* Pb2YO2I2F (space group P2_1): ML-r2SCAN+rVV10 net magnetization 0.00 μ_B/atom
* Rb2SiOS2 (space group C2/m): ML-r2SCAN+rVV10 elastic modulus c66 8 GPa
* BaLa3Mn2Cr2O12 (space group C2): ML-r2SCAN+U gap to the next-higher conduction band in the same spin channel 0.3 eV
* Fm-3m Au(111) on P63/mmc Ti2InN(10-10): ML-r2SCAN+rVV10 V_CPD 1.4 eV
* film of HfRh3 on CdTe(001): ML-r2SCAN with HSE06 band edges (remark: this method failed a lab check) hole Schottky barrier 0.7 eV
* TaON (space group C2/m), V on Ta's site, in the growth that favours it most: ML-r2SCAN with HSE06 band edges (remark: further charges may be stable) defect formation energy at the valence band maximum (q = -1) 4.2 eV
* ZnMoO4 (space group I4_1md): ML-r2SCAN+U min(E_non-FM) − EFM -2 meV per magnetic atom
* HfZrMnPt (space group F-43m): ML-r2SCAN meta-GGA predicted Eg^SOC 0.0 eV